Provenance: each value below was estimated by a machine-learned model emulating the named method, and none was calculated or measured. Some random noise has been added.

In the ML-HSE06 description of the NV cluster in diamond-cubic Ge (Fd-3m) after capturing an interstitial sodium atom (remark: all defects neutral), the stepwise interstitial binding energy is about 2.80 eV.
Density functional theory with ML-r²SCAN puts the work of separation (relaxed, with the impurity staying on whichever surface gives the lower energy) for the Re(0001)/Mo2N(001) junction incorporating titanium at 5.5 atoms per nm² (remark: not checked against measurements) at 2.8 J/m2.
The ML-r²SCAN number for the interfacial work of separation of NbC(001) covered first with sulfur at a coverage of 0.18 ML and then with Ru(0001) (remark: not checked against measurements) is 1.2 J/m2.
System: an interface between Sc3In and Si(110) containing one tungsten atom in an interstitial position (remark: an idealized interface); functional: ML-r²SCAN; interface segregation energy: about -2.2 eV.
In the case of the interface between Rh(111) and IrO2(110) containing phosphorus at an areal density of 11.7 nm^-2 (remark: not checked against measurements), the relaxed work of separation (impurity left on the energetically preferred surface) from ML-r²SCAN is 1.8 J/m2.
